ML estimates for real and hypothetical materials.

Q: What does ML-DFT-r2SCAN give for CrFeNi2 (P4/mmm)?
A: The mean linear thermal expansion at 300 K is 11 ppm/K.

Task: estimate the ML-r²SCAN+rVV10 with HSE06 band edges result for monolayer BiOI on ZrC(100) (remark: this method failed a lab check).
Answer: electron barrier -0.5 eV

Task: estimate the ML model of a dielectric-dependent hybrid+SOC result for LaInO3/Sr0.5Pb0.5HfO3 on PrScO3(001) (remark: this method failed a lab check).
Answer: electron barrier from the first layer into the second -0.3 eV

Task: estimate the ML-r²SCAN+rVV10 result for C12H14Br6P2 (P21).
Answer: estimated band gap 3.5 eV

Q: What does ML-r²SCAN+rVV10 give for Ag2Ba3P4Sn2 (P-3m1)?
A: The bulk modulus is 52 GPa.

Q: What does ML-DFT-HSE06 give for CdLi2Sb (Fm-3m)?
A: The estimated band gap is 0.0 eV.

Task: estimate the ML-DFT-r2SCAN result for Sr2InGaS5 (C2/m).
Answer: static dielectric constant 15

Task: estimate the ML-r²SCAN+D3 result for amorphous Se53Sb25Ge15Te7 (remark: a learned potential made the glass).
Answer: formation energy -0.2 eV/atom

Task: estimate the ML-DFT-r2SCAN result for Be2GeN2O (P21).
Answer: electronic permittivity 4.2

Task: estimate the ML-DFT-r2SCAN result for the (110) surface of SrRhFeB6 (Imm2).
Answer: work function 3.3 eV

Q: What does an ML model of a learned potential give for amorphous Si67Sc33 oxide?
A: The density is 2.6 g/cm³.

Task: estimate the ML-r²SCAN with hybrid band edges result for amorphous La0.6Zr0.4O1.7 on monolayer MoTe2 (remark: a learned potential made the glass; this method failed a lab check).
Answer: electron barrier 2.8 eV

Task: estimate the ML-r²SCAN+rVV10 with HSE06 band edges result for the InSe monolayer/Cu (111) interface (remark: this method failed a lab check).
Answer: electron barrier 0.2 eV

Task: estimate the ML-DFT-r2SCAN result for Er3Co2Ge3 (Cmcm).
Answer: phonon-limited resistivity at 300 K 63 μΩ cm

Task: estimate the ML-r²SCAN+U result for Mg2Mn7O16Sr3 (Pa-3) (at a temperature of 300 K).
Answer: isotopically pure lattice thermal conductivity 4 W/(m K)

Task: estimate the ML-r²SCAN+U result for Co5(TeO3)4Cl2 (C2/c).
Answer: estimated band gap 3.1 eV

Task: estimate the ML-DFT-r2SCAN result for Au2BaIr2Sr (P1).
Answer: plasma frequency 2.4 eV

Task: estimate the ML-DFT-r2SCAN result for the a-SiO2/a-HfO2 interface with Ce–Pm oxide interlayer (cation ratio 50:50) (remark: a learned potential made the glass; this method failed a lab check; the HfO2 is largely crystalline).
Answer: threshold shift -0.51 V

Task: estimate the ML-DFT-r2SCAN result for a dilute La impurity in body-centered cubic Mo.
Answer: heat of solution from its element 3.4 eV

Q: What does ML-HSE06+SOC give for Ge/MgS0.9375Te0.0625 on GaAs(001) (remark: this method failed a lab check)?
A: The electron barrier from the first layer into the second is 0.4 eV.

Task: estimate the ML-r²SCAN+rVV10 result for MgZnSe2 (Pm) (remark: without LO-TO splitting).
Answer: highest zone-center phonon 312 cm⁻¹

Task: estimate the ML-DFT-r2SCAN result for YSc3Hf5Ge8Se24 (Cm) (at 300 K).
Answer: isotopically pure lattice thermal conductivity 1.6 W/(m K)

Task: estimate the ML-r²SCAN with HSE06's shift result for amorphous Sb22As23Ge6Te49 (remark: a learned potential made the glass; this method failed a lab check).
Answer: estimated Tauc gap 0.6 eV

Task: estimate the ML-DFT-HSE06 result for amorphous As38Te34Si15Se13 (remark: a learned potential made the glass).
Answer: estimated gap without tail states 1.7 eV

Task: estimate the ML-r²SCAN+U, with HSE06's ε∞ result for BaNi2O8Ta2 (R-3).
Answer: static dielectric constant 14

Q: What does ML-r²SCAN+rVV10 give for In3S10ScTi2(010) (C2/m)?
A: The ionization energy is 6.3 eV.

Task: estimate the ML-r²SCAN+rVV10 result for AlCdHgIn2SbTe5 (Pc) (remark: without LO-TO splitting).
Answer: highest zone-center phonon 311 cm⁻¹

Q: What does ML-DFT-r2SCAN give for the (0001) surface of InGeTaO6 (P312)?
A: The ionization energy is 7.2 eV.

Task: estimate the ML model of an optimally tuned hybrid with spin-orbit coupling result for MoNaO6Sb (Ima2).
Answer: estimated band gap 4.5 eV

Task: estimate the ML-HSE06+SOC result for In0.5625Ga0.4375As/In0.25Al0.75As on InP(110) (remark: this method failed a lab check).
Answer: electron barrier from the first layer into the second 0.8 eV

Q: What does ML-r²SCAN+rVV10 with HSE06 band edges give for the PbI2 monolayer/NiSi2 (110) interface (remark: this method failed a lab check)?
A: The electron barrier is 0.3 eV.

Q: What does ML-r²SCAN with HSE06 band edges give for Fe vacancy in FePO4 (Cmcm) (in the growth that favours it most) (remark: further charges may be stable)?
A: The formation energy with Fermi level in mid gap is 3.3 eV.